Task: estimate the ML-r2SCAN result for monoclinic Au2Ca3Ga4 in C2/m, No. 12.
Answer: interband ε2 (0.5 eV) 46

Task: estimate the ML-r2SCAN result for orthorhombic AgBa4NSi in Cmcm, No. 63.
Answer: interband ε2 (0.5 eV) 13

Q: What does ML-r2SCAN give for LaV2Ga2 in P4/nmm?
A: The interband ε2 (0.5 eV) is 40.

Task: estimate the ML-r2SCAN result for orthorhombic Ba5Cu3Si5Sr9 in Ibam, No. 72.
Answer: interband ε2 (0.5 eV) 19

Task: estimate the ML-r2SCAN result for tetragonal As4HfLa2Pt3 in P-4m2, No. 115.
Answer: interband ε2 (0.5 eV) 38

Task: estimate the ML-r²SCAN+rVV10 result for Ni5Te3 in Cmcm.
Answer: interband ε2 (0.5 eV) 74

Q: What does ML-r2SCAN give for orthorhombic AgFe4La2Si2 in Cmmm, No. 65?
A: The interband ε2 (0.5 eV) is 54.

Task: estimate the ML-r2SCAN result for tetragonal La2Pt2Sn in P4/mbm, No. 127.
Answer: interband ε2 (0.5 eV) 57

Task: estimate the ML-r2SCAN result for AgPSe in Pnma.
Answer: interband ε2 (0.5 eV) 2.0

Q: What does ML-r²SCAN+rVV10 give for Sc8SiTe3Se3 in R-3m?
A: The interband ε2 (0.5 eV) is 46.

Q: What does ML-r2SCAN give for orthorhombic AlHf2Nb in Cmcm, No. 63?
A: The interband ε2 (0.5 eV) is 67.

Q: What does ML-r2SCAN give for La2ScAl2Co2Ag5Pt4 in P4/nmm?
A: The interband ε2 (0.5 eV) is 75.